Estimates, from a fitted model

For each compound: ML-estimated lattice parameter a [Å]; ML-estimated formation energy [eV per atom]; ML-estimated mean atomic volume [Å³]; ML-estimated highest optical mode frequency [cm⁻¹]; ML-estimated thermal conductivity [W/(m K)]
Zr-Au compound ZrAu2 (Fd-3m): 4.21, -0.60, 18.25, 180, 8.2
niobium zinc nitride (Nb3Zn3N) (Fd-3m): 9.2, -0.54, 14.22, 561, 7.4
Fd-3m S7SnTiY2: 10.8, -1.61, 21.3, 381, 0.82
P63mc MnSn: 5.61, -0.08, 18.75, 218, 8.5
Zr-Ga compound Zr11Ga10 (I4/mmm): 5.28, -0.68, 19.25, 258, 16.3
R-3m CoAl0.19Se0.81S2: 8.1, -0.53, 16.60, 455, 4.09
strontium nickel hydride (Sr2NiH6) (P-3m1): 5.38, -0.47, 11.23, 1722, 19.4
Ga-La-Mn compound Ga10La16Mn3 (P-62m): 9.9, -0.50, 28.0, 196, 1.02
cobalt tin indium sulfide (Co3Sn1.9In0.1S2) (R-3m): 5.46, -0.38, 15.66, 393, 2.17
P4/nmm SmTeN: 4.24, -1.31, 22.0, 579, 6.9
thallic sulfide (Tl2S3) (P6_1): 9.2, -0.24, 25.8, 385, 0.69
Fm-3m Na2FeNiC6N6: 8.9, -0.05, 14.83, 2036, 2.85
P3c1 Ge3Nb2MgO9: 7.1, -2.29, 13.65, 839, 2.54
nickel iron manganese oxide (Ni0.4794Fe1.9176Mn0.588O4) (Fd-3m): 8.6, -1.73, 10.63, 658, 6.1
P2_13 C3AsClO4: 10.3, -0.80, 17.09, 1837, 2.79
Fd-3m Zn0.2Fe1.8SO4: 9.8, -1.52, 12.44, 1037, 2.46
I4132 AgRh3Te2: 8.4, -0.21, 18.12, 235, 8.0
I-42m H2BaSiO4: 7.1, -2.53, 12.08, 2324, 2.07
P6222 PtAg2C4P4: 7.4, 0.32, 18.31, 1622, 3.97
Sm-La-Al compound Sm7La6Al7 (P4/mbm): 7.7, -0.34, 28.5, 221, 4.62
Fd-3m La1.63Y0.37Zr2O7: 11.1, -3.86, 14.08, 762, 1.62
P-62m Zr6.22Mn0.7154Zn0.0146Te2.05: 8.1, -0.65, 21.6, 241, 5.8
Fm-3m Ba2GdPO6: 8.3, -3.32, 14.16, 869, 2.73
Cr-Mn-Ga compound Cr2.5MnGa0.5 (F-43m): 6.20, -0.11, 12.50, 327, 10.2
P4/mbm Zr9Pt2P4: 8.9, -1.23, 18.42, 364, 6.8
cesium ytterbium oxide (CsYbO2) (R-3m): 3.75, -2.93, 17.99, 506, 2.50
rubidium nickel chloride (Rb3NiCl5) (I4/mcm): 8.7, -1.80, 30.1, 305, 0.93
yttrium silver arsenide (YAgAs2) (P4/nmm): 3.99, -0.82, 20.3, 207, 18.3
Sm-Sn-Ir compound SmSnIr2 (Fm-3m): 6.23, -0.66, 18.87, 196, 17.5
titanium manganese iron antimonide (Ti1.058Mn0.05Fe1.222Sb) (F-43m): 6.14, -0.44, 16.66, 302, 8.0
Fm-3m K2FeBrC6O6: 10.0, -1.06, 17.33, 1973, 2.16
Mg-Co-Sn compound MgCo6Sn6 (P6/mmm): 5.55, -0.14, 16.43, 314, 14.3